Surrogate-model predictions

| Crystal | Theory | Remark | Work of separation [J/m²] |
|---|---|---|---|
| cubic Ba2MgWO6(111)/cubic ZnSe(110) stack | estimated r²SCAN+rVV10 | - | 0.49 |
| R-3m PdCoO2(01-12) on I-42d CuGaSe2(101) | estimated r²SCAN+rVV10 | this method failed a lab check: work of separation | 1.15 |
| hexagonal Ti(10-10)/fcc Pd(100) stack | estimated r²SCAN+rVV10 | - | 5.49 |
| cubic NbN(100)/cubic BP(110) stack | estimated r²SCAN+rVV10 | this method failed a lab check: work of separation | 1.96 |
| C15 MgCu2(110)/cubic InP(110) stack | estimated r²SCAN+rVV10 | this method failed a lab check: work of separation | 1.97 |
| P4/mmm TiAl(110) on Immm K2PtS2(001) | estimated r²SCAN+rVV10 | this method failed a lab check: work of separation | 0.31 |
| I-42d AgAlTe2(110) on F-43m ScNiSb(110) | estimated r²SCAN+rVV10 | - | 1.61 |
| Fm-3m Pd(110) on Pm-3m Ni3Ge(110) | estimated r²SCAN+rVV10 | - | 3.98 |
| rhombohedral BaTiO3(11-20)/tetragonal Cu2ZnGeSe4(101) stack | estimated r²SCAN+rVV10 | - | 0.75 |
| P213 CoSi(110) on F-43m BN(110) | estimated r²SCAN+rVV10 | this method failed a lab check: work of separation | 1.64 |
| orthorhombic Pd3B(001)/monoclinic ZrTe3(10-1) stack | estimated r²SCAN+rVV10 | - | 1.63 |
| face-centered cubic Ni(100)/α-BiTaO4(100) stack | estimated r²SCAN+rVV10 | this method failed a lab check: work of separation | 1.92 |
| I4/mmm In(001) on Fmmm Cs2P3(111) | estimated r²SCAN+rVV10 | this method failed a lab check: work of separation | 0.4 |
| orthorhombic Y3TaO7(100)/cubic CdS(110) stack | estimated r²SCAN+rVV10 | - | 0.86 |
| cubic Laves phase PrPt2(100)/tetragonal Hf5Te4(100) stack | estimated r²SCAN+rVV10 | - | 1.58 |
| Pb(001) in contact with TiO2(101) (rutile structure) | estimated r²SCAN+rVV10 | this method failed a lab check: a work of adhesion's change between two substrates | 0.47 |